Machine-learning estimates, not calculations

compound & method & remark & work of separation [J m-2] \\
\hline
orthorhombic CaTiO₃(001) with a cubic FeRh(100) overlayer & ML-predicted r2SCAN+rVV10 & this method failed a lab check: work of separation & 2.17 \\
hexagonal Hf₅Si₃(0001) with a cubic TiRu(111) overlayer & ML-predicted r2SCAN+rVV10 & - & 5.41 \\
tetragonal TaO₂(110) with a tetragonal Ti₅Si₄(101) overlayer & ML-predicted r2SCAN+rVV10 & - & 2.43 \\
Sr(001)/diamond-structured C(001) & ML-predicted r2SCAN+rVV10 & this method failed its lab check & 1.79 \\
orthorhombic Sb₂S₃(100) with a cubic HfPdSn(110) overlayer & ML-predicted r2SCAN+rVV10 & - & 1.72 \\
cubic SrTiO₃(100) with a tetragonal SrHCl(001) overlayer & ML-predicted r2SCAN+rVV10 & - & 0.64 \\
monoclinic HfSe₃(001) with a B32 LiGa(111) overlayer & ML-predicted r2SCAN+rVV10 & this method failed a lab check: work of separation & 0.89 \\
Ni(111)/Co-terminated CoSi(111) & ML-predicted r2SCAN+rVV10 & this method has passed no lab check, and failed one on pairs that react & 4.12 \\
fcc Cu(110) with a tetragonal CuAu(110) overlayer & ML-predicted r2SCAN+rVV10 & - & 2.94 \\
rhombohedral Ni₃Se₂(101̄1) with a cubic CoAl(110) overlayer & ML-predicted r2SCAN+rVV10 & - & 1.97 \\
rhombohedral RbDyS₂(0001) with a tetragonal VNi₃(001) overlayer & ML-predicted r2SCAN+rVV10 & this method failed a lab check: work of separation & 0.42 \\
cubic Rb₂S(111) with a cubic ZrN(100) overlayer & ML-predicted r2SCAN+rVV10 & this method failed a lab check: work of separation & 0.36 \\
cation-ordered rock-salt Li₃NbO₄(110) with a body-centered tetragonal Pa(110) overlayer & ML-predicted r2SCAN+rVV10 & this method failed a lab check: work of separation & 2.28 \\
WC-type ZrTe(112̄0) with a hexagonal Pt₂B(0001) overlayer & ML-predicted r2SCAN+rVV10 & - & 2.66 \\
D03 LaMg₃(111) with an orthorhombic CoB(001) overlayer & ML-predicted r2SCAN+rVV10 & - & 3.18 \\
Ni(111)/HfC(001) & ML-predicted r2SCAN+rVV10 & this method has passed no lab check, and failed one on pairs that react & 3.12 \\
tetragonal XeF₂(101) with a tetragonal YSi₂(001) overlayer & ML-predicted r2SCAN+rVV10 & this method failed a lab check: work of separation & 2.79 \\
face-centered cubic Au(110) with an orthorhombic Ru₅Si₃(110) overlayer & ML-predicted r2SCAN+rVV10 & - & 3.47 \\
γ-Ca₂GeO₄(010) with a cubic VH₂(111) overlayer & ML-predicted r2SCAN+rVV10 & this method failed a lab check: work of separation & 0.78 \\
monoclinic Al₂O₃(100) with a hexagonal GaN(112̄0) overlayer & ML-predicted r2SCAN+rVV10 & - & 0.41 \\
B1 ErAs(100) with a B1 NdTe(100) overlayer & ML-predicted r2SCAN+rVV10 & - & 1.03 \\
monoclinic CuAl(101̄) with a face-centered cubic Au(100) overlayer & ML-predicted r2SCAN+rVV10 & - & 2.88 \\
R-3c CaCO3(10-14) on Pnma Sr2Ge(010) & ML-predicted r2SCAN+rVV10 & - & 0.89 \\
cubic ZrB₁₂(110) with a hexagonal YGa₂(112̄0) overlayer & ML-predicted r2SCAN+rVV10 & - & 2.92 \\